Task: estimate the ML-r²SCAN+rVV10 result for amorphous Si82Mo18 oxynitride with 17% N (remark: a learned potential made the glass).
Answer: formation energy per atom (E_form) -2.49 eV/atom

Task: estimate the ML-HSE06 result for monoclinic Mg3BaGe2 (C2/m).
Answer: estimated VBM–CBM gap 0.00 eV

Q: What does ML-RPBE give for the (001) tetragonal CrTaSi surface (P4/nmm)?
A: The ΔE_N (RPBE) is -1.27 eV.

Q: What does ML-r²SCANh give for orthorhombic CdLi2SiO4 (Pmn2_1)?
A: The electronic dielectric constant is 2.95.

Q: What does ML-r²SCAN+rVV10 with HSE06 band edges give for Au(111) on SrF2(111) (fluorite structure)?
A: The Schottky barrier height for electrons is 4.55 eV.

Task: estimate the ML model of a dielectric-dependent hybrid + SOC result for the KTaO3/AgSbO3 heterojunction grown on NaTaO3(001) (remark: this method failed a lab check).
Answer: VBM of the first layer relative to the second layer -0.90 eV

Task: estimate the ML-r2SCAN result for V6MnNi (Immm).
Answer: estimated VBM–CBM gap 0.00 eV

Task: estimate the ML-r2SCAN result for monoclinic Sc4PSeS2 (P2/m).
Answer: K0 98 GPa

Task: estimate the ML-r2SCAN result for orthorhombic Co5Ti (Cmmm).
Answer: shear modulus of elasticity 85 GPa

Q: What does ML-r2SCAN give for orthorhombic Y4BaS6 (Cmcm)?
A: The ħω_p is 2.66 eV.

Q: What does ML-HSE06 + SOC give for Al0.75Ga0.25N/Mg0.375Zn0.625O on Al0.1875Ga0.8125N(10−10) (remark: this method failed a lab check)?
A: The VBM of the first layer relative to the second layer is -0.20 eV.

Task: estimate the ML-r2SCAN result for a neutral Nb monovacancy (V_Nb) in hexagonal GaNi3Nb2 (P6_3/mmc) (niobium-rich environment).
Answer: formation energy 2.30 eV

Task: estimate the ML-HSE06 + SOC result for the In0.125Ga0.875As0.8125P0.1875/Ge1−xSnx (x = 0.125) heterojunction grown on Si(001) (remark: this method failed a lab check).
Answer: VBM of the first layer relative to the second layer -0.89 eV

Q: What does ML-r2SCAN give for the (11-20) rhombohedral Fe2Ge3 surface (R-3c)?
A: The r2SCAN-calculated adsorption energy E_ads for H2O is -0.46 eV.

Q: What does ML-r2SCAN give for glassy WHf (remark: a learned potential made the glass)?
A: The mass per unit volume is 15.34 g/cm^3.

Task: estimate the ML-r²SCAN with HSE06 band edges result for a Te antisite on the Si site (Te_Si) in triclinic Cs4SiTe12 (P-1) (remark: further charges may be stable).
Answer: acceptor ionization energy (0/-) 1.04 eV